Estimates, from a fitted model

For each compound: ML-estimated Debye temperature [kelvin]; ML-estimated formation enthalpy [eV/atom]; ML-estimated room-temperature thermal conductivity [W/(m K)]; ML-estimated bulk modulus [gigapascals]
Rh5Ga6 is 354 -0.71 32.9 172
Y7Pd2Te2 is 215 -0.97 1.99 62
LuSe3 is 195 -1.26 8.9 49.0
KAgHfS3 is 216 -1.37 0.88 41.2
YGePd2 is 227 -0.93 8.4 119
Sr2CuTe0.83W0.17O6 is 395 -2.22 2.54 129
Na2PrCuBi2As2 is 189 -0.62 1.36 42.8
SrAl0.95Ga0.05Ge is 255 -0.55 11.6 49.5